Surrogate-model predictions.

[ML-r2SCAN+rVV10] single-layer phosphorene in contact with In(001): unrelaxed work of separation = 0.47 J/m²